A fitted model's guesses.

* triclinic Pb₄La₂SnS₉ [#2], (001) surface plane: ML-r2SCAN+rVV10 surface energy σ 0.4 J m-2